tantalum dioxide (100)/beryllium sulfide (110) interface by ML-r2SCAN+rVV10 with HSE06 band edges (remark: this method failed a lab check) => φ_Bn 1.7 eV